Rough figures, taken from calculations and perturbed at random

- BAs in #216, diffusion of B-site In via B vacancies, zinc-blende, 3- charge state: approximate r²SCAN (remark: The r2SCAN search in 216 sites also met a path whose top is at only about 3.4 eV) migration barrier (in all three dimensions) 3.73 eV